Surrogate-model predictions

Within estimated HSE06, the nearest-neighbour configuration of Br substituting for O and interstitial Co in polar orthorhombic HfO2 (remark: shallow levels aren't counted) is found to have a transition level above valence band (-2/-4) of 5.92 eV. Within ML-predicted HSE06, Cu substituting for Ga in the first coordination shell of Zn at a site normally held by Ga in In0.5Ga0.5As, with In and Ga in alternate (001) planes (the real alloy is mostly random) (remark: shallow levels aren't counted) is found to have a transition level above valence band (0/-1) of 0.11 eV. A nearest-neighbor pair of a N_i interstitial and a Sn atom occupying a Ga site in beta-Ga2O3 (C2/m) was studied in ML-HSE06 (remark: shallow levels aren't counted), where its position of the +3/+2 level above the VBM equals 0.86 eV. Within estimated HSE06, Cd on Si's site next to Sb on Si's site in diamond cubic Si (Fd-3m) (remark: shallow levels aren't counted) is found to have a position of the 0/-1 level above the VBM of 0.48 eV. The Cr interstitial as a nearest neighbour of the O vacancy in α-Al2O3 was studied in ML-HSE06 (remark: shallow levels aren't counted), where its 0/-1 ionization level above the VBM equals 6.87 eV. In on the Ga sublattice next to a single Ni interstitial in wurtzite GaN was studied in ML-HSE06 (remark: shallow levels aren't counted), where its position of the +1/0 level above the VBM equals 1.82 eV. A pair made of substitutional Sc on the Zn site and the vanadium interstitial in sphalerite (zinc(II) sulfide) was studied in estimated HSE06 (remark: shallow levels aren't counted), where its (+1/0) thermodynamic transition level above the valence band edge equals 2.57 eV. O substituting for Sb paired with the C interstitial at nearest-neighbour distance in zinc-blende GaSb was studied in estimated HSE06 (remark: shallow levels aren't counted), where its +1/-1 thermodynamic level (from VBM) equals 0.42 eV.